Estimates for ideal, clean interfaces

Fm-3m HoAs(100) on P41212 SiO2(100) by ML-estimated r2SCAN+rVV10 (remark: this method failed a lab check: work of separation) => ideal work of separation (W_sep) 2.02 J/m²
Nb3Si (100) (P4_2/n) on top of YAg (110) (Pm-3m) by ML-estimated r2SCAN+rVV10 => ideal work of separation (W_sep) 2.79 J/m²
VH2 (111) (Fm-3m) on top of RbCaF3 (110) (Pm-3m) by ML-estimated r2SCAN+rVV10 (remark: this method failed a lab check: work of separation) => ideal work of separation (W_sep) 0.66 J/m²
ZnS (110) (F-43m) on top of OsAl2 (101) (I4/mmm) by ML-estimated r2SCAN+rVV10 => ideal work of separation (W_sep) 1.68 J/m²
MgO2H2 (0001) (P-3m1) on top of La2Pd2O5 (110) (P4_2/m) by ML-estimated r2SCAN+rVV10 => ideal work of separation (W_sep) 0.98 J/m²
YPd3 (100) (Pm-3m) on top of RbLaS2 (10-14) (R-3m) by ML-estimated r2SCAN+rVV10 (remark: this method failed a lab check: work of separation) => ideal work of separation (W_sep) 1.25 J/m²
BaNb4O6 (100) (P4/mmm) on top of TaRu (110) (P4/mmm) by ML-estimated r2SCAN+rVV10 => ideal work of separation (W_sep) 4.02 J/m²
WB2 (0001) (P6_3/mmc) on top of NbGe2 (0001) (P6_222) by ML-estimated r2SCAN+rVV10 => ideal work of separation (W_sep) 5.27 J/m²
Pb (111) (Fm-3m) on top of SrMg (110) (Pm-3m) by ML-estimated r2SCAN+rVV10 => ideal work of separation (W_sep) 1.24 J/m²
LiTaO3 (11-20) (R3c) on top of LaAlO3 (11-20) (R-3c) by ML-estimated r2SCAN+rVV10 => ideal work of separation (W_sep) 3.38 J/m²
R-3m NaTlO2(10-14) on Pnnm CaBr2(010) by ML-estimated r2SCAN+rVV10 => ideal work of separation (W_sep) 0.35 J/m²
CoSn (0001) (P6/mmm) on top of Hf2S (10-10) (P6_3/mmc) by ML-estimated r2SCAN+rVV10 => ideal work of separation (W_sep) 3.05 J/m²
LaS (100) (Fm-3m) on top of Ni2In3 (01-11) (P-3m1) by ML-estimated r2SCAN+rVV10 => ideal work of separation (W_sep) 1.33 J/m²
TbAs (100) (Fm-3m) on top of RuO2 (110) (P4_2/mnm) by ML-estimated r2SCAN+rVV10 => ideal work of separation (W_sep) 2.35 J/m²
MoO2 (−101) (tugarinovite structure)/Y (0001) interface by ML-estimated r2SCAN+rVV10 (remark: this method has passed no lab check, and failed one on pairs that react) => separation work 3.74 J/m²
WSi2 (001) (I4/mmm) on top of Co2B (101) (I4/mcm) by ML-estimated r2SCAN+rVV10 => ideal work of separation (W_sep) 4.46 J/m²